Machine-learning estimates, not calculations

crystal, theory, work of interfacial separation [J m⁻²]
F-43m CdS(110) on Imma Zn2SnO4(001) [spinel (100)], estimated r²SCAN+rVV10, 1.15